La2IrSi (space group Amm2) by ML-r²SCAN => light transmittance τ$_{v}$ of a 10 nm layer 26 %